Machine-learning estimates, not calculations

ML-r2SCAN gives substitutional Ge on the Si sublattice diffusing with a Si vacancy in fluorite-type NiSi2 a kinetic barrier to long-range diffusion of 1.61 eV.
ML-predicted HSE06 predicts that a complex of the Cu_i defect and a single Cl interstitial at nearest-neighbour separation in germanium has a charge-conserving binding energy for Cl_i(+1) + Cu_i(+1) → Cl_i–Cu_i(+2) of 0.01 eV.
ML-estimated HSE06 gives the Ge_Ga-Zr_Ga complex in zinc-blende GaAs [F-43m] a neutral binding energy of -0.24 eV.
ML-HSE06 predicts that substitutional B on the Zn sublattice beside B in place of one In atom in InGaZnO4 [P2/m] (an ordered alloy) (remark: shallow levels aren't counted) has a +2/+1 thermodynamic level (from VBM) of 0.21 eV.